{"compound": "BaIn5", "space_group": "P4/mmm", "method": "ML-r²SCAN", "enthalpy of formation [eV/atom]": -0.37}
{"compound": "Mg3Ni2SnAs6O27", "space_group": "P-1", "method": "ML-r2SCAN+U", "enthalpy of formation [eV/atom]": -1.52}
{"compound": "Ti8GePd8Pt7", "space_group": "R3", "method": "ML-r²SCAN", "enthalpy of formation [eV/atom]": -0.80}
{"compound": "Mg3Sc3Ta6Mo4N18", "space_group": "P-1", "method": "ML-r²SCAN", "enthalpy of formation [eV/atom]": -1.28}